The numbers that follow are not calculations or measurements: all are machine-learned estimates of what the specified method would give. Some random noise has been added.

For the nearest-neighbour pair of the Li_i defect and S on the O sublattice in litharge-type SnO, the ML-estimated HSE06 neutral complex binding energy is 0.5 eV.
For Sn at a site normally held by Ge as a nearest neighbour of Ru at an interstitial site in GeO2 (P3121), we find the ML-estimated HSE06 complex binding energy (sum of the two neutral formation energies minus that of the neutral pair) to be 0.7 eV.
Method: ML-estimated HSE06; property: pair stabilization energy (energy saved by combining two neutral defects into a neutral complex); structure: one Li atom in place of a host C atom as a nearest neighbour of the Ba-on-C substitution in C (Fd-3m); value: 7.88 eV.
Q: What is the ML-estimated HSE06 pair dissociation energy (energy needed to split the neutral pair into isolated neutral defects) for an interstitial Cu atom immediately neighbouring substitutional Nb on the Ti site in tetragonal SrTiO3? A: 0.05 eV.
Method: ML-estimated HSE06; property: neutral complex binding energy; structure: the first-neighbour pair formed by the Ca_Sr substitutional defect and an interstitial Mn atom in tetragonal SrTiO3; value: 1.16 eV.
Entry for the product of Au at an interstitial site falling into the B vacancy in BAs: ML-estimated HSE06 pairing energy (isolated neutral defects minus neutral pair, positive if bound) = 4.5 eV.
Density functional theory with ML-estimated HSE06 puts the binding energy (neutral pair relative to its separate neutral parts, positive if bound) for an extra F atom between lattice sites next to Ge at a site normally held by Hf in Hf0.5Zr0.5O2 in hafnia's polar orthorhombic form, with Hf and Zr in alternate (001) planes at 0.9 eV.
For a single Ag interstitial adjacent to the Ni-on-B substitution in BAs, the complex binding energy (sum of the two neutral formation energies minus that of the neutral pair) at the ML-estimated HSE06 level of theory is 2.3 eV.
The predicted complex binding energy (sum of the two neutral formation energies minus that of the neutral pair) for the Fe_i defect as a nearest neighbour of the F_i defect in polar orthorhombic HfO2, using ML-estimated HSE06, is 4.50 eV.
The ML-estimated HSE06 functional places the defect binding energy (pair and separate parts all uncharged, positive means bound) for the 1NN complex of substitutional Au on the Be site with the V_O defect in wurtzite BeO at about 7.10 eV.
In ML-estimated HSE06, the binding energy (cost of moving the two defects far apart, all species neutral) associated with the Sb_O substitutional defect adjacent to an interstitial H atom in rhombohedral LaAlO3 is 3.5 eV.
According to ML-estimated HSE06, the binding energy (energy released when two neutral defects form a neutral pair) for Co at a site normally held by Al with the H interstitial as its nearest neighbour in zinc-blende AlAs equals about 1.8 eV.
